Estimates for ideal, clean interfaces

compound, functional, remark, work of separation [J/m²]
film of rhombohedral Bi4Se3 (0001) on tetragonal Zr5Te4 (110), surrogate r2SCAN+rVV10, -, 0.67
Pm-3m FeRh(100) on C2/m CuAl(10-1), surrogate r2SCAN+rVV10, -, 3.55
Pm-3m YMg(100) on I4/mmm TiGa3(101), surrogate r2SCAN+rVV10, -, 2.81
C-terminated antiperovskite-type Ti3AlC (001) covered by Sr (001), surrogate r2SCAN+rVV10, "this method has passed no lab check, and failed one on pairs that react", 1.44
film of trigonal CaI2 (0001) on rhombohedral RbLuS2 (10-14), surrogate r2SCAN+rVV10, -, 0.22
film of anti-ThCr2Si2-type La2BiO2 (101) on tetragonal FePd (101), surrogate r2SCAN+rVV10, -, 1.81
P63mc ZnO(10-10) on R-3m RbHoSe2(10-11), surrogate r2SCAN+rVV10, -, 0.68
film of perovskite GdScO3 (100) on tetragonal SrMoO4 (001), surrogate r2SCAN+rVV10, -, 1.24
P-4m2 InGaP2(112) [zincblende (110)] on Fd-3m ZnGa2O4(110), surrogate r2SCAN+rVV10, -, 1.32
film of tetragonal NbAs (001) on bcc Li (100), surrogate r2SCAN+rVV10, -, 2.56
film of cubic Laves phase ZrW2 (100) on hexagonal Mg (0001), surrogate r2SCAN+rVV10, -, 2.85
film of C49 ZrSi2 (010) on α-W (110), surrogate r2SCAN+rVV10, -, 5.15
Pm-3m HfRu(110) on Fdd2 Ba3P4(100), surrogate r2SCAN+rVV10, this method failed a lab check: work of separation, 2.31
wurtzite-type AlN (11−20) covered by Ir (001), surrogate r2SCAN+rVV10, this method failed its lab check, 3.13
film of marcasite-type NiSb2 (010) on monoclinic TaSb2 (001), surrogate r2SCAN+rVV10, -, 2.13
P63/mmc MoTe2(0001) on R-3m RbLuSe2(10-14), surrogate r2SCAN+rVV10, -, 0.34